Estimated by a model fitted to DFT

At the ML-HSE level, an interstitial beryllium atom adjacent to an aluminum self-interstitial in theta-aluminum oxide [No. 12] (remark: shallow levels aren't counted) shows a double donor level (+/2+) above Ev of 4.71 eV. According to estimated HSE, Ga on Mg's site next to interstitial N in MgO [Fm-3m] (remark: shallow levels aren't counted) has an acceptor level (-/0) above Ev of 5.9 eV. At the ML-estimated HSE level, arsenic at the hafnium position adjacent to arsenic at the hafnium position in m-hafnia (remark: shallow levels aren't counted) shows a transition level (0/2+) above Ev of 3.03 eV. At the ML-estimated HSE level, a vacancy on the carbon sublattice adjacent to phosphorus at the silicon position in 4H-silicon carbide [No. 186] (remark: shallow levels aren't counted) shows an acceptor level (-/0) above Ev of 2.29 eV. At the ML-HSE level, an interstitial vanadium atom adjacent to a substitutional aluminum atom in silicon (remark: shallow levels aren't counted) shows a double donor level (+/2+) above Ev of 0.02 eV. According to ML-estimated HSE, zirconium at the silicon position adjacent to zinc at the silicon position in alpha-quartz silicon dioxide [No. 154] (remark: shallow levels aren't counted) has a double acceptor level (2-/-) above Ev of 3.1 eV. According to estimated HSE, an interstitial nickel atom adjacent to a vacancy on the zirconium sublattice in monoclinic zirconium dioxide [No. 14] (remark: shallow levels aren't counted) has a double acceptor level (2-/-) above Ev of 1.78 eV. At the ML-estimated HSE level, a substitutional indium atom adjacent to a substitutional germanium atom in cubic diamond (carbon) (remark: shallow levels aren't counted) shows an acceptor level (-/0) above Ev of 3.11 eV.